These calculated values have been blurred a little, so none is exact

zircon, ZrSiO4, vacancy-mediated Cl_O (V_O partner), q = +1 by approximate r2SCAN (remark: At the highest saddle the closed shell isn't the lowest electronic state) => rate-limiting migration barrier (in all three dimensions) 4.81 eV